Calculated results with some random noise added

At the approximate r2SCAN level, the Ge_Si-V_Si pair carrying total charge -2 in SiC (P63mc) (4H, unpaired electrons: 2) shows a migration energy (within the (0 0 1) plane) of 3.21 eV.

At the approximate HSE06 level, a complex of Mg replacing a Hf atom and substitutional Mg on the Hf sublattice in polar orthorhombic HfO2 (Pca21) (remark: the host may rearrange around Mg_Hf(0)) shows a defect-pair binding energy for Mg_Hf(-2) + Mg_Hf(0) → Mg_Hf–Mg_Hf(-2) of 1.17 eV.

According to approximate HSE06, the nearest-neighbour pair of the Au_Si substitutional defect and the O_i defect in diamond cubic Si has a binding energy, neutral complex from neutral partners of 0.05 eV.